Estimates, from a fitted model

For each compound: ML-estimated thermal conductivity [W m⁻¹ K⁻¹]; ML-estimated incompressibility [gigapascals]; ML-estimated Debye θ [K]; ML-estimated volume per atom [Å³]
SnSiS: 10 50 287 22
CsAg2Br3 (Pnma): 0.16 12 102 33
Sc1.65Yb0.35Si2O7: 5.5 170 636 11.8
Hf2MoO7: 2.8 140 416 12.3
Al5Sb3Se3: 4.6 47 254 27
CuCr1.77Sn0.23S4: 1.9 90 331 17.4
ErSbO: 13 74 228 20
CuCo0.21Sn1.79S4: 1.3 63 274 21
Cr3As2: 3.2 100 362 14.6
SrFe2Ge2: 3.4 72 307 18.6
Ba3Fe3Ni3Sb3P4: 12 68 280 21
Ti0.4Sc0.6N (Fm-3m, #225): 28 240 846 10.5
TiNiTePSe3: 1.4 38 214 22
BaZrSe3: 0.79 61 223 28
Zr0.49Ti0.51CoSb: 12 130 399 17.8
Er2Yb2Ho2Si5.88Ti0.12O21: 3.9 150 485 12.7
SrZn2Bi2 (P-3m1, #164): 1.9 44 177 29
Li3AsSe3: 1.1 24 218 21
In3GaSb4: 6.2 49 217 33
Mn0.25Ti4.782Si2.688Al0.28: 7.5 140 544 15.4
TiSiO4: 6.1 170 727 10.8
BaNiSe2: 1.2 41 237 24
Na2TiWO6: 2.6 120 482 11.5
Ta1.03S1.8Se0.2: 6.3 56 242 19.6